These calculated values have been blurred a little, so none is exact

| crystal | symmetry | system | method | remark | result |
|---|---|---|---|---|---|
| wurtzite ZnO | P63mc | Ag on Zn's site next to Al on Zn's site | approximate HSE06 | - | (+/0) CTL above the VBM 0.98 eV |
| argutite (GeO$_{2}$) | - | arsenic–vacancy complex (As$_{Ge}$–Va$_{Ge}$) | approximate HSE06 | As_Ge–v_Ge(+1) can rearrange into a lower defect; the host may rearrange around As_Ge–v_Ge(+1); the host may rearrange around As_Ge–v_Ge(0); As_Ge–v_Ge can rearrange into a lower defect | (+/0) CTL above the VBM 0.33 eV |
| α-CaF$_{2}$ | - | vacancy–hydrogen complex (Va$_{F}$–H$_{i}$) | approximate HSE06 | the atom fills the vacancy; at or just beyond a band edge in HSE06 | (0/2−) CTL above the VBM 9.71 eV |
| 3C-SiC | F$\bar{4}$3m, #216 | boron replacing carbon | approximate HSE06 | - | acceptor ionization energy (0/−) 0.26 eV |
| monoclinic HfO2 | P21/c | La on Hf's site next to N on O's site | approximate HSE06 | La_Hf–N_O(+2) has rearranged away from the named sites; the host may rearrange around La_Hf–N_O(+2); La_Hf–N_O(+1) has rearranged away from the named sites; the host may rearrange around La_Hf–N_O(+1) | (2+/+) CTL above the VBM 1.24 eV |
| w-AlN | - | boron–nitrogen complex (B$_{Al}$–N$_{i}$) | approximate HSE06 | - | acceptor ionization energy (0/−) 2.57 eV |
| cubic diamond (C) | - | substitutional sulfur | approximate HSE06 | - | acceptor ionization energy (0/−) 5.27 eV |
| cubic Y$_{2}$O$_{3}$ | - | fluorine–vacancy complex (F$_{O}$–Va$_{O}$) | approximate HSE06 | - | (2+/+) CTL above the VBM 4 eV |